Estimated by a model fitted to DFT

* Pm-3m LaCd(100) deposited on I-42d CuInS2(101): ML-predicted r2SCAN+rVV10 (remark: this method failed a lab check: work of separation) W_sep 2.5 J m-2
* P42/mnm SnO2(101) deposited on I-42d AgGaTe2(110): ML-predicted r2SCAN+rVV10 W_sep 0.7 J m-2
* Pnma LaYO3(001) deposited on R-3m CuInO2(01-12): ML-predicted r2SCAN+rVV10 W_sep 1.4 J m-2
* Pnma PdGe(011) deposited on Immm V3B4(001): ML-predicted r2SCAN+rVV10 W_sep 3 J m-2